* Ta3Mg on a-SiO2: ML-r2SCAN (remark: a learned potential made the glass; this method failed a lab check) effective work function 3.40 eV
* crystalline Nb3Ta on a-Al2O3: ML-r2SCAN (remark: a learned potential made the glass; this method failed a lab check) effective work function 3.95 eV
* crystalline Hf3WC4 on a-HfO2: ML-r2SCAN (remark: a learned potential made the glass; this method failed a lab check) effective work function 3.96 eV
* crystalline Mo3LaN4 on a-HfO2: ML-r2SCAN (remark: a learned potential made the glass; this method failed a lab check) effective work function 3.64 eV
* largely disordered CaOs on a-ZrO2: ML-r2SCAN (remark: a learned potential made the glass; this method failed a lab check) effective work function 3.51 eV
* TiNb on amorphous ZrO2: ML-r2SCAN (remark: a learned potential made the glass; this method failed a lab check) effective work function 3.82 eV
* FeHf on a-SiO2: ML-r2SCAN (remark: a learned potential made the glass; this method failed a lab check) effective work function 3.70 eV
* SbY on a-SiO2: ML-r2SCAN (remark: a learned potential made the glass; this method failed a lab check) effective work function 3.41 eV
* Hf3Tl on a-ZrO2, interfacial oxygen 4.5 nm⁻²: ML-r2SCAN (remark: a learned potential made the glass; this method failed a lab check) effective work function 3.59 eV
* Sb3Ru on a-HfO2, interfacial oxygen 2 nm⁻²: ML-r2SCAN (remark: a learned potential made the glass; this method failed a lab check) effective work function 5.01 eV
* MoY on amorphous ZrO2: ML-r2SCAN (remark: a learned potential made the glass; this method failed a lab check) effective work function 3.57 eV
* Ni3Pt on a-Al2O3, interfacial oxygen 7 nm⁻²: ML-r2SCAN (remark: a learned potential made the glass; this method failed a lab check) effective work function 6.19 eV
* crystalline Tl3NbC4 on a-Al2O3: ML-r2SCAN (remark: a learned potential made the glass; this method failed a lab check) effective work function 3.94 eV
* Sn3Co on a-HfO2: ML-r2SCAN (remark: a learned potential made the glass; this method failed a lab check) effective work function 4.28 eV
* Tc3Os on amorphous Al2O3: ML-r2SCAN (remark: a learned potential made the glass; this method failed a lab check) effective work function 4.28 eV
* Lu3Ba on amorphous Al2O3: ML-r2SCAN (remark: a learned potential made the glass; this method failed a lab check) effective work function 3.25 eV
* crystalline ZrMoC2 on a-Al2O3, interfacial oxygen 4.5 nm⁻²: ML-r2SCAN (remark: a learned potential made the glass; this method failed a lab check) effective work function 4.08 eV
* CuRu on a-Al2O3: ML-r2SCAN (remark: a learned potential made the glass; this method failed a lab check) effective work function 4.19 eV
* largely disordered Tl3Al on a-Al2O3: ML-r2SCAN (remark: a learned potential made the glass; this method failed a lab check) effective work function 3.69 eV
* AgRu on a-ZrO2: ML-r2SCAN (remark: a learned potential made the glass; this method failed a lab check) effective work function 4.07 eV
* V3Pd on a-SiO2: ML-r2SCAN (remark: a learned potential made the glass; this method failed a lab check) effective work function 4.17 eV
* Ba3Pt on amorphous HfO2 with 4.5 O/nm² between them: ML-r2SCAN (remark: a learned potential made the glass; this method failed a lab check) effective work function 3.39 eV
* MoSi3 on amorphous Al2O3: ML-r2SCAN (remark: a learned potential made the glass; this method failed a lab check) effective work function 4.18 eV
* AuMo on a-Al2O3: ML-r2SCAN (remark: a learned potential made the glass; this method failed a lab check) effective work function 4.51 eV
* Ti3Cd on a-HfO2, interfacial oxygen 7 nm⁻²: ML-r2SCAN (remark: a learned potential made the glass; this method failed a lab check) effective work function 3.63 eV
* ZrTc on a-ZrO2: ML-r2SCAN (remark: a learned potential made the glass; this method failed a lab check) effective work function 3.80 eV
* crystalline MoVN2 on a-HfO2, interfacial oxygen 7 nm⁻²: ML-r2SCAN (remark: a learned potential made the glass; this method failed a lab check) effective work function 5.47 eV
* Be3Pt on a-HfO2: ML-r2SCAN (remark: a learned potential made the glass; this method failed a lab check) effective work function 3.65 eV
* Ti3Re on a-ZrO2: ML-r2SCAN (remark: a learned potential made the glass; this method failed a lab check) effective work function 3.74 eV
* largely disordered NiTa on a-HfSiO4: ML-r2SCAN (remark: a learned potential made the glass; this method failed a lab check) effective work function 4.20 eV
* crystalline MoTiC2 on a-ZrO2: ML-r2SCAN (remark: a learned potential made the glass; this method failed a lab check) effective work function 4.19 eV
* Mn3Zr on a-ZrO2: ML-r2SCAN (remark: a learned potential made the glass; this method failed a lab check) effective work function 3.83 eV